Predictions of a model fitted to DFT (not calculations):

According to an ML model of a dielectric-dependent hybrid with spin–orbit coupling, the PbTi$_{0.75}$Zr$_{0.25}$O$_3$/NaSbO$_3$ interface grown on PrScO$_3$(001) (remark: this method failed a lab check) has a ΔE$_c$ (NaSbO$_3$ relative to PbZr$_{0.25}$Ti$_{0.75}$O$_3$) of -1.3 eV.

At the ML-r²SCAN+rVV10 with HSE06 band edges level, orthorhombic Ba$_2$ZnSb$_2$(010) on a tetragonal CdGeAs$_2$(110) substrate shows a ΔE$_v$ (Ba$_2$ZnSb$_2$ relative to CdGeAs$_2$) of 0.2 eV.

At the ML-HSE level, the (100) surface of Be2Hf7O16 in Fm-3m (from the bulk band edges) shows an ionization energy of 7.0 eV.

According to ML-r²SCAN, a (110)-oriented surface of andalusite (Al$_2$SiO$_5$) has an ionization energy of 8.0 eV.

According to ML-r²SCAN with HSE06 band edges, a Mg substitutional on In (MgIn) in InZn$_3$AgS$_5$ in P1, triclinic (remark: further charges may be stable) has an acceptor ionization energy (0/−1) of 0.2 eV.

At the ML model of a learned potential level, a-SiTaMgTiO$_x$ (Si:Ta:Mg:Ti = 80:10:5:5) shows a density (d) of 2.7 g/cm3.

According to ML-r²SCAN, Ta2BN in Cmcm has a resistivity ρ at 300 K of 24 uOhm cm.

According to ML-r²SCAN, ScCa$_2$B$_2$N$_4$Cl in P-3m1, trigonal has a formation energy from the elements of -1.7 eV/atom.

At the ML-r²SCAN level, Pd/Cr site exchange in Ag$_2$Pd$_5$Cr in I4/mmm, tetragonal (charge: 0) shows a ΔE for site exchange of a nearby atom pair of 0.0 eV.

At the ML-PBEsol with spin–orbit coupling level, Bi$_2$ZnTi in I4/mmm, tetragonal shows a resistivity ρ at 300 K of 58 uOhm cm.

At the ML-r²SCAN level, TiNb2Rh in P4mm shows an estimated electronic band gap of 0.0 eV.

At the ML-r²SCAN level, OsV$_3$Ta$_2$ in P6$_3$/mmc, hexagonal shows an estimated electronic band gap of 0.0 eV.

According to ML-r²SCAN, a-Al-Si-O-N (cation ratio Al:Si = 72:28, N/(N+O) = 0.36) (remark: a learned potential made the glass) has an estimated bandgap with tail states of 3.2 eV.

At the ML-HSE level, In$_4$As$_6$O$_{21}$ in C2, monoclinic shows an estimated electronic band gap of 4.0 eV.

At the ML-GGA-PBEsol level, Zr5Be6InN2 in C2 shows an elastic shear modulus of 103 GPa.

According to ML-r²SCAN, the InAlAs$_2$(110)–PdTe interface has a γ$_{int}$ of 0.5 J/m^2.